However they are worded, all statements below give machine-learned estimates of the named method's results, not calculations or measurements. Some random noise has been added.

Method: ML-r2SCAN; property: interface segregation energy (referenced to the dopant inside the semiconductor, negative if the best interface site attracts it); structure: S on the Ge sublattice located at the Ge(001)/Rh2Sn boundary (remark: an idealized interface); value: -1.99 eV.
For a system consisting of Zn substituting for Si at the SiGe(110) face beneath a layer of NbSn2 (remark: an idealized interface), the ML-r2SCAN best-site segregation energy (interface minus semiconductor interior) is -1.1 eV.
For Te at a site normally held by Si where Zn meets SiGe(110) (remark: an idealized interface), the segregation energy (minimum dopant energy over interface sites minus its energy within the semiconductor) at the ML-r2SCAN level of theory is -1.7 eV.
Checked the ML-r2SCAN best-site segregation energy for interstitial B at the YZn (relaxed from COD 1541248)/Si(001) interface (remark: an idealized interface) and got -3.7 eV.
Our ML-r2SCAN estimate of the interfacial dopant segregation energy for Ga on a host lattice site placed at the ZrSi (FeB type)-on-Ge(001) interface (remark: an idealized interface) is -0.7 eV.
In this work, the minimum segregation energy (interface minus semiconductor interior, at the most favourable site) for a single Cu interstitial at the interface that Ge(001) forms with amorphous Al0.8Y0.2O1.5 (remark: an idealized interface; a learned potential made the glass) at the ML-r2SCAN level is about -1.0 eV.
Going by ML-r2SCAN, the interfacial segregation energy for the vanadium interstitial where NiSi2 meets Si(110) (remark: an idealized interface) should be -2.6 eV.
The predicted dopant segregation energy (positive if the dopant prefers the semiconductor interior to every interface site) for an extra Ti atom between lattice sites at the boundary between Si(001) and a film of V2B3 (remark: an idealized interface), using ML-r2SCAN, is about -2.5 eV.
Here the interface segregation energy (lowest-energy interface site minus semiconductor bulk site) for Pd at an interstitial site at the SiGe(001) face beneath a layer of Ti (remark: an idealized interface) is given by ML-r2SCAN as about -2.05 eV.
Note on the Na_i defect at the interface that Ge(001) forms with GdSi2 (ThSi2 type) (remark: an idealized interface): dopant segregation energy (positive if the dopant prefers the semiconductor interior to every interface site) with ML-r2SCAN is about -1.18 eV.
